Machine-learning estimates, not calculations

ML-estimated HSE06 run on bixbyite Sc2O3, S(i)^+2 finished: diffusion barrier = 1.73 eV
surrogate r2SCAN run on GaN [P63mc], Ti interstitial with charge +4, wurtzite finished: migration barrier = 1.68 eV
ML-r2SCAN run on LiTaO3, Fe on interstitial sites [+2], rhombohedral finished: kinetic barrier to long-range diffusion = 1.57 eV
ML-HSE06 run on CdTe [F-43m], Ca migration by the vacancy mechanism, zinc-blende, on Cd's site, paired with a vacancy of Cd, charge -2 finished: energy barrier for diffusion (excluding formation) = 1.27 eV
estimated r2SCAN run on SiC [P63mc], O migration by the vacancy mechanism, 4H, on Si's site, paired with a vacancy of Si, charge -1 finished: activation energy for migration = 6.55 eV
surrogate r2SCAN run on TiO2, +3 state of interstitially diffusing Ag, rutile finished: migration enthalpy = 0.71 eV
ML-predicted r2SCAN run on HfO2, interstitial Al [+1], monoclinic finished: energy barrier for diffusion (excluding formation) = 2.5 eV
ML-estimated r2SCAN run on diamond, substitutional K on the C sublattice diffusing with a C vacancy in charge state +1 finished: migration barrier = 8.51 eV